Surrogate-model predictions

crystal	symmetry	case	functional	result
low quartz (SiO$_{2}$)	-	Li-vacancy pair (Li$_{i}$–V$_{O}$)	ML-estimated HSE06 hybrid DFT	binding energy (positive = bound) for V$_{O}^{••}$ + Li$_{i}^{•}$ → (V$_{O}$-Li$_{i}$)$^{•••}$ -1.63 eV
2H-WSe$_{2}$	-	Ta-C pair (TaW–CW)	ML-HSE06 hybrid DFT	binding energy (positive = bound) for C$_{W}$′ + Ta$_{W}$′ → (C$_{W}$-Ta$_{W}$)′′ -0.21 eV
Te1 Zn1	F$\bar{4}$3m	F-Al pair (F$_{i}$–Al$_{Zn}$)	ML-predicted HSE06 hybrid DFT	binding energy (positive = bound) for Al$_{Zn}^{•}$ + F$_{i}$′ → (Al$_{Zn}$-F$_{i}$)$^{×}$ 0.58 eV
α-Al$_{2}$O$_{3}$	-	F-Zn pair (F$_{i}$–Zn$_{Al}$)	estimated HSE06 hybrid DFT	binding energy (positive = bound) for n-type limit, E$_{F}$ = E$_{c}$ -0.23 eV
monoclinic ZrO2	P21/c	Be on Zr's site next to Si on Zr's site	ML-estimated HSE06 hybrid DFT	binding energy (positive = bound) for neutral pair from neutral constituents 1.12 eV
cubic GaAs	-	Co-Si pair (Co$_{i}$–Si$_{Ga}$)	estimated HSE06 hybrid DFT	binding energy (positive = bound) for Si$_{Ga}^{•}$ + Co$_{i}^{•}$ + 2 e⁻ → (Si$_{Ga}$-Co$_{i}$)$^{×}$ -0.2 eV
HfO2	Pca21	N on O's site next to Nb on Hf's site	surrogate HSE06 hybrid DFT	binding energy (positive = bound) for N$_{O}$′ + Nb$_{Hf}$′′′′ → (N$_{O}$-Nb$_{Hf}$)′′′′′ -0.48 eV
ordered Hf$_{0.5}$Zr$_{0.5}$O$_{2}$	Pc	Na-Y pair (Na$_{i}$–Y$_{Zr}$), an ordered alloy	ML-estimated HSE06 hybrid DFT	binding energy (positive = bound) for Y$_{Zr}$′ + Na$_{i}^{•}$ → (Y$_{Zr}$-Na$_{i}$)$^{×}$ 0.22 eV